Properties predicted by machine learning for real and hypothetical materials:

ML-r²SCAN gives the rhombohedral K$_2$HoErTe$_4$ (01$\bar{1}$2) surface (R$\bar{3}$m, No. 166) (remark: 4f levels left out) a VBM depth below vacuum of 4.7 eV. an ML model of a learned potential predicts that 44Al$_2$O$_3$·40SiO$_2$·16Sc$_2$O$_3$ glass has a density ρ of 2.9 g cm⁻³. ML-r²SCAN gives monoclinic NiRh$_6$Ga (C2/m, No. 12) a predicted energy band gap of 0.0 eV. ML-HSE predicts that NaMgF3 (R3c) has a predicted energy band gap of 9.3 eV. ML-r²SCAN gives the (100) surface of Hf4Fe4Ge7 (I4/mmm) a r²SCAN adsorption energy of O of -2.7 eV. ML-r²SCAN predicts that triclinic K$_9$Mg$_3$Ag$_3$BP$_7$ (P$\bar{1}$, No. 2) has an E$_f$ of -0.5 eV/atom. ML-HSE predicts that the tetragonal MgIn$_2$SnAs$_4$ (101) surface (I$\bar{4}$2m, No. 121) (from the bulk band edges) has a VBM depth below vacuum of 5.2 eV. ML-r²SCAN+rVV10 predicts that 31.6Ta$_2$O$_5$·52.6TiO$_2$·15.8PbO glass (remark: a learned potential made the glass) has a Young's modulus E of 87 GPa. ML-r²SCAN predicts that the monoclinic MgHf$_3$N$_4$ (20$\bar{1}$) surface (C2/m, No. 12) has a work function Φ of 2.0 eV. ML-r²SCAN+rVV10 gives NbSi$_2$(11$\bar{2}$1) covered by Pd(111) (remark: this method failed a lab check) a W$_{sep}$ of 4.4 J/m^2. ML-r²SCAN+rVV10 gives Ni(111) on ReB2(11−20) (rhenium diboride structure) (remark: this method failed a lab check) a W$_{sep}$ of 5.0 J/m^2. ML-r²SCAN with HSE06's shift gives (P$_2$O$_5$)$_{0.91}$(B$_2$O$_3$)$_{0.09}$ glass (remark: a learned potential made the glass; this method failed a lab check) a predicted Tauc gap of 7.3 eV.